Machine-learning estimates, not calculations

cubic Cu$_{3}$NbS$_{4}$(110) on top of pyroxene-type BiGaO$_{3}$(001) was studied in ML-predicted r2SCAN+rVV10, where its ideal work of separation equals 0.69 J/m^2.

TaN(11$\bar{2}$0) [P$\bar{6}$2m] on top of cubic LaPd$_{3}$(100) was studied in ML-predicted r2SCAN+rVV10, where its ideal work of separation equals 2.59 J/m^2.

orthorhombic Sc$_{2}$Te$_{3}$(001) on top of cubic CdTe(110) was studied in ML-predicted r2SCAN+rVV10, where its ideal work of separation equals 0.33 J/m^2.

a film of Cd(0001) on orthorhombic perovskite-structured LaGaO$_{3}$(100) was studied in ML-predicted r2SCAN+rVV10 (remark: this method failed a lab check: a work of adhesion's change between two substrates), where its ideal work of separation equals 0.66 J/m^2.

the GST124(0001)/copper zinc germanium sulfide (001) interface was studied in ML-predicted r2SCAN+rVV10, where its ideal work of separation equals 0.45 J/m^2.

P63/mmc InGaO3(11-20) on P3121 BaZnO2(01-12) was studied in ML-predicted r2SCAN+rVV10, where its ideal work of separation equals 1.82 J/m^2.

Within ML-predicted r2SCAN+rVV10, rhombohedral Sb$_{2}$TeSe$_{2}$(0001) on top of cubic BaTe(100) is found to have an ideal work of separation of 0.34 J/m^2.

Within ML-predicted r2SCAN+rVV10, tetragonal Ta$_{2}$Se(001) on top of TiO$_{2}$(100) [P4$_{2}$/mnm] (remark: this method failed a lab check: work of separation) is found to have an ideal work of separation of 0.36 J/m^2.

Within ML-predicted r2SCAN+rVV10, α-MoGe$_{2}$(100) on top of cubic HoTe(100) is found to have an ideal work of separation of 1.59 J/m^2.

Within ML-predicted r2SCAN+rVV10, rhombohedral Pd$_{20}$Te$_{7}$(01$\bar{1}$2) on top of tetragonal TiAl(001) is found to have an ideal work of separation of 4.43 J/m^2.

Within ML-predicted r2SCAN+rVV10, bct Pa(110) on top of tetragonal TaP(001) is found to have an ideal work of separation of 4.69 J/m^2.

the platinum ditelluride (0001)/barium hexafluorostannate (11-20) interface was studied in ML-predicted r2SCAN+rVV10 (remark: this method failed a lab check: work of separation), where its ideal work of separation equals 0.24 J/m^2.

rhombohedral LiPb(11$\bar{2}$0) on top of cubic MnS(100) was studied in ML-predicted r2SCAN+rVV10 (remark: this method failed a lab check: work of separation), where its ideal work of separation equals 0.79 J/m^2.

a film of La(111) on scheelite-structured SrMoO$_{4}$(112) was studied in ML-predicted r2SCAN+rVV10 (remark: this method failed a lab check: a work of adhesion's change between two substrates), where its ideal work of separation equals 1.69 J/m^2.

Within ML-predicted r2SCAN+rVV10, cubic LuS(100) on top of orthorhombic CaAg(001) is found to have an ideal work of separation of 1.11 J/m^2.

Within ML-predicted r2SCAN+rVV10, Pm-3m ThRh3(111) on Fm-3m PrH2(111) is found to have an ideal work of separation of 2.63 J/m^2.

Pbcn Mo2C(101) on R-3m KTbS2(0001) was studied in ML-predicted r2SCAN+rVV10 (remark: this method failed a lab check: work of separation), where its ideal work of separation equals 0.82 J/m^2.

Fm-3m Cs2TeCl6(110) on P-1 Mg2V2O7(010) was studied in ML-predicted r2SCAN+rVV10, where its ideal work of separation equals 0.26 J/m^2.

Within ML-predicted r2SCAN+rVV10, F-43m CdS(100) on P4/nmm AgLaOS(102) is found to have an ideal work of separation of 0.95 J/m^2.

Within ML-predicted r2SCAN+rVV10, a film of Rh(111) on antifluorite-structured Na$_{2}$O(111) (remark: this method failed a lab check: a work of adhesion's change between two substrates) is found to have an ideal work of separation of 0.62 J/m^2.

L12 NbIr$_{3}$(110) on top of tetragonal Sr$_{2}$ZnN$_{2}$(001) was studied in ML-predicted r2SCAN+rVV10 (remark: this method failed a lab check: work of separation), where its ideal work of separation equals 2.85 J/m^2.

Within ML-predicted r2SCAN+rVV10, bcc V(100) on top of cubic MgAg(111) is found to have an ideal work of separation of 2.68 J/m^2.

Within ML-predicted r2SCAN+rVV10, a film of Pt(001) on aluminium diboride-structured ScB$_{2}$(10$\bar{1}$1) (remark: this method has passed no lab check, and failed one on pairs that react) is found to have an ideal work of separation of 4.6 J/m^2.

a film of Ni(111) on anti-CdI2-structured Nb$_{2}$C(01$\bar{1}$2) was studied in ML-predicted r2SCAN+rVV10 (remark: this method has passed no lab check, and failed one on pairs that react), where its ideal work of separation equals 3.77 J/m^2.